Machine-learning estimates for real and hypothetical materials (not first-principles results):

Task: estimate the ML-r²SCAN result for a Mn7ZnN2(001) slab [P4/mmm, no. 123].
Answer: surface energy 1.4 J/m2